{"compound": "Li2Mg11Cd4Ge2Te18", "space_group": "C222", "method": "ML-r2SCAN", "mh [m0]": 1.43}
{"compound": "monoclinic silver hafnium selenide Ag2HfSe3", "space_group": "C2/m, monoclinic", "method": "ML-r2SCAN+rVV10", "mh [m0]": 0.67}